Output of a DFT surrogate for possibly hypothetical materials (not simulated directly)

With ML-r2SCAN+rVV10, we obtain for C14H19BiF2O3 [P1, no. 1] a CBM effective mass of 5.6 mₑ.

With ML-HSE06, we obtain for the (10-12) surface plane of yttrium scandium oxide (YScO3) [P63/mmc, no. 194] (from the bulk band edges) an IP of 7.06 eV.

With ML-r2SCAN, we obtain for a (11-21)-oriented Nb4C3P surface [P63/mmc, no. 194] a workfunction of 3.72 eV.

With ML-r2SCAN, we obtain for (NH4)6Zn6RhF21 [R-3, no. 148] an ε_∞ (r2SCAN) of 2.44.

Calculations on amorphous Si71Sn29 oxide with ML-r2SCAN+rVV10 (remark: a learned potential made the glass) yield a dens. of 3.29 g cm⁻³.

Calculations on Cu2TaCo intermetallic [Cm, no. 8] with ML-r2SCAN yield a formation energy per atom of 0.01 eV atom⁻¹.

With ML-r2SCAN, we obtain for a (112)-oriented Ca4La7ScAl8O28 surface [P1, no. 1] an IP of 6.14 eV.

Calculations on rhombohedral GeSb2Te4(0001) deposited on monoclinic Y2GeO5(10-1) with ML-r2SCAN+rVV10 (remark: this method failed a lab check) yield a work of interfacial separation of 0.33 J m⁻².